Estimates, from a fitted model

# ML-estimated static dielectric constant; ML-estimated maximum zone-centre phonon frequency [cm⁻¹]
ErTaTeO6, 22.8 884
Bi0.46Y0.54VO4, 23.4 892
TeBrCl (Pnma), 11.4 287
Cd0.92Ca0.08F2, 8.6 376
Sr2SnGe2O8, 11.8 863
Sr3Ge4As6O26, 9.2 957
Hf0.53Ti0.47PbO3, 360 756
NaMnO4, 7.4 932